Estimates, from a fitted model

# ML-estimated Debye temperature [K]; ML-estimated formation enthalpy [eV/at.]; ML-estimated bulk modulus [GPa]; ML-estimated room-temperature thermal conductivity [W/mK]; ML-estimated polycrystalline shear modulus [GPa]
SrAl0.81Ga0.19Ge 275 -0.55 50 10.8 35.2
AsS0.6SbSe2.4 185 -0.20 27 0.74 14.3
YRh0.27Ru0.73Ge 322 -0.8 120 5.7 62
NbRh2Si2 402 -0.79 220 20.0 95
Ba0.6Sr0.4Pb3 128 -0.45 35 10.6 16.7
Cd2Os1.92Ru0.08O7 425 -1.2 190 4.01 68
PrCo1.692Ni0.108As2 (I4/mmm) 306 -0.8 80 9.1 53
BCdCu2 310 0.04 110 51 48.0